Learned estimates of DFT results (not calculations):

Q: What does ML-DFT-r2SCAN give for WCuGe24Sn32P6 [P1]?
A: The shear elastic modulus is 30 GPa.

Task: estimate the ML-r²SCAN with HSE06 band edges result for the MoPt2Si3/GaN(0001) metal-semiconductor junction (remark: this method failed a lab check).
Answer: electron Schottky barrier 0.8 eV

Q: What does ML-r²SCAN+U give for B2 Ca1 Mo1 O6 [C2/c] (remark: without LO-TO splitting)?
A: The highest-frequency Γ mode without LO–TO splitting is 1261 cm^-1.

Q: What does ML-DFT-r2SCAN give for C34H20 [C2]?
A: The hole effective mass mh* is 6 m_0.

Q: What does ML-DFT-r2SCAN give for Cr3 Fe1 Ir2 O2 [I-4m2]?
A: The heat of formation is -0.8 eV/atom.

Q: What does ML-r²SCAN+rVV10 with HSE06 band edges give for interstitial Ag in LaAgTe2 [P-421m] (remark: further charges may be stable)?
A: The E(0/+) - E_VBM is 1.6 eV.

Task: estimate the ML-r²SCAN+rVV10 result for 1L-PtTe2 contacted by Pd(110).
Answer: unrelaxed interfacial cleavage energy 2.1 J/m2

Task: estimate the ML-DFT-r2SCAN result for Mo1 Pd3 Rh3 [P63/m].
Answer: heat of formation -0.1 eV/atom